Predictions of a model fitted to DFT for real and hypothetical materials (not simulated directly).

Calculations on Fd-3m Si(100) on I41md NbP(103), fit 2 with ML-r²SCAN+rVV10 (remark: this method failed a lab check) yield a separation work of 2.16 J m-2.